# Neural-network predictions for possibly hypothetical materials (not simulated directly)

MnCu2GeTe2O2 (C2); ML-r2SCAN shifted to the HSE06 gap; birefringence at 589 nm 0.6
Li3YBr6 (C2); ML-r2SCAN+rVV10 shifted to the HSE06 gap; birefringence at 589 nm 0.018